Surrogate-model predictions

According to ML-predicted r²SCAN+rVV10, tetragonal TiAl(110) on top of C15 NdPt$_2$(111) has a work of interfacial separation of 3.2 J m⁻².
According to ML-predicted r²SCAN+rVV10, CsCl-type PrCd(111) on top of orthorhombic Si$_2$N$_2$O(110) (remark: this method failed a lab check: work of separation) has a work of interfacial separation of 2.4 J m⁻².
At the ML-predicted r²SCAN+rVV10 level, Cmcm CaAg(010) on R-3m NaYS2(0001) (remark: this method failed a lab check: work of separation) shows a work of interfacial separation of 0.6 J m⁻².
At the ML-predicted r²SCAN+rVV10 level, Pm-3m FeCo(110) on Pnma SnS(100) (remark: this method failed a lab check: work of separation) shows a work of interfacial separation of 1.7 J m⁻².
According to ML-predicted r²SCAN+rVV10, orthorhombic Pd$_2$B(101) on top of cubic Rb$_2$Se(111) (remark: this method failed a lab check: work of separation) has a work of interfacial separation of 0.8 J m⁻².
According to ML-predicted r²SCAN+rVV10, orthorhombic IrGe(001) on top of body-centered tetragonal In(101) has a work of interfacial separation of 1.9 J m⁻².
According to ML-predicted r²SCAN+rVV10, I4/mcm CoSn2(110) on R-3c AlF3(01-12) (remark: this method failed a lab check: work of separation) has a work of interfacial separation of 0.4 J m⁻².
According to ML-predicted r²SCAN+rVV10, tetragonal LaCuOS(102) on top of cubic CaS(100) has a work of interfacial separation of 1.1 J m⁻².
At the ML-predicted r²SCAN+rVV10 level, antifluorite Na$_2$O(111) on top of rhombohedral AgScO$_2$(0001) shows a work of interfacial separation of 1.5 J m⁻².
At the ML-predicted r²SCAN+rVV10 level, R-3c LaCuO3(01-12) on Fm-3m PtIn2(111) shows a work of interfacial separation of 2.8 J m⁻².
According to ML-predicted r²SCAN+rVV10, hexagonal CuScO$_2$(11-20) on top of tetragonal Cu$_2$CdSnS$_4$(001) has a work of interfacial separation of 0.8 J m⁻².
At the ML-predicted r²SCAN+rVV10 level, tetragonal CoGa$_3$(100) on top of hexagonal PtSn(10-11) shows a work of interfacial separation of 2.7 J m⁻².
According to ML-predicted r²SCAN+rVV10, I41md NbP(103) on R-3m PtCoO2(01-12) has a work of interfacial separation of 2 J m⁻².
At the ML-predicted r²SCAN+rVV10 level, AuCu3-type TmIn$_3$(110) on top of tetragonal NbAs(001) shows a work of interfacial separation of 2.9 J m⁻².
At the ML-predicted r²SCAN+rVV10 level, Fm-3m BaSe(100) on I-4 ZnGa2S4(100) shows a work of interfacial separation of 0.2 J m⁻².
At the ML-predicted r²SCAN+rVV10 level, cubic SrTl(110) on top of hexagonal Cd(10-11) shows a work of interfacial separation of 1.4 J m⁻².